compound, space group, functional, formation energy per atom [eV/atom]
orthorhombic BeZn₄MgSe₆, No. 21, ML-r2SCAN+rVV10, -0.9
monoclinic VCl₆F₂, No. 12, ML-r2SCAN+rVV10, -1.3
trigonal Mo₄MnK₄O₁₅, No. 147, ML-r2SCAN+rVV10, -2.2
hexagonal Ta₂HfP₂Se, No. 187, ML-r2SCAN meta-GGA, -1.1